formula  space group  case  theory  γ$_{surf}$ [J/m^2]
hexagonal titanium palladium boride Ti$_{4}$PdB$_{6}$ (0001) surface  P$\bar{6}$m2, hexagonal  -  ML-r2SCAN  1.9
monoclinic Zn$_{2}$(AgH$_{2}$)F$_{3}$ (101) surface  P2$_{1}$, monoclinic  -  ML-r2SCAN  0.3
orthorhombic calcium nickel silicide Ca$_{2}$NiSi$_{3}$ (011) surface  C222$_{1}$, orthorhombic  -  ML-r2SCAN  1.0
Sc2Mn3Co  R-3m  (02-21) surface  ML-r2SCAN  1.8